# Estimates from a network trained on simulations for real and hypothetical materials

Crystal & Space group & Case & Theory & Remark & Transition level above valence band (+1/0) [eV] \\
\hline
Ag$_3$NbS$_4$ & No. 215 & $\mathrm{H_{i}}$ & ML-r2SCAN+rVV10 with HSE06 band edges & further charges may be stable & 1.22 \\
Ba2PtSe & P4/mmm & interstitial Se & ML-DD-RSH-CAM & further charges may be stable & 0.28 \\